These calculated values have been blurred a little, so none is exact.

The entry for F on O's site next to Mg on Si's site in α-quartz SiO2 (P3221) records the approximate DFT (r2SCAN) lowest energy found relative to the nearest pair (charge -1, 3.53 Å apart) as about 2.2 eV.
The value we adopt for the approximate DFT (r2SCAN) unrelaxed work of separation of crystalline V3YN4 on amorphous HfO2 (remark: a learned potential made the glass) is 2.47 J/m².
Approximate hybrid DFT (HSE06) | a pair made of a C substitutional on O and a Ga substitutional on Hf in ordered Hf0.5Zr0.5O2 (Pc, no. 7, ordered alloy) (remark: the host may rearrange around C_O–Ga_Hf(+5); C_O–Ga_Hf(+5) may not be converged) | metastable transition level below conduction band (+5/+4) | about 2.75 eV
When a pair made of a F substitutional on O and an Y substitutional on Zr in ordered Hf0.5Zr0.5O2 (Pc, no. 7, ordered alloy) is treated with approximate PBE0, the binding energy (positive if they attract) (F_O(+1) + Y_Zr(-1) → F_O–Y_Zr(0)) is about 0.30 eV.
Property: electron barrier from the first layer into the second; system: the junction between In0.3125Al0.6875As0.9375P0.0625 and InAsP (P fraction 0.4375), (110) orientation, at the in-plane lattice constant of InP; approximate HSE06 + SOC value: -0.27 eV.
The approximate DFT (r2SCAN) result for the unrelaxed work of separation of a-ZrO2 with a crystalline AlNb metal gate, with 4.5 O/nm² at the interface (remark: a learned potential made the glass) is about 2.7 J/m².
For a system consisting of Si0.4375Ge0.46875Sn0.09375/Ge on Ge(001), the approximate HSE06 + SOC hole barrier from the first layer into the second is -0.3 eV.
For the GeTe (11-20) (R3m)/MgS (100) (Fm-3m) heterointerface, we find the approximate r2SCAN+rVV10 with HSE06 band edges conduction offset (film less substrate) to be -1.1 eV.
For a pair made of a Hf substitutional on Ge and the Ge vacancy in alpha-quartz GeO2 (remark: the host may rearrange around Hf_Ge–v_Ge(+1)), the approximate hybrid DFT (HSE06) transition level below conduction band (+1/0) is about 5.2 eV.
Based on approximate r2SCAN with HSE06 band edges, the hole barrier for a film of NiSi on β-Ga2O3 (100) (remark: this method failed its lab check) is estimated at about 3.93 eV.
System: the AlInP2 (100) (P-4m2) [zincblende (110)]/ScAlN2 (110) (Pmc21) [wurtzite (10-10)] heterointerface; functional: approximate r2SCAN+rVV10 with HSE06 band edges; valence offset (film less substrate): 1.72 eV.
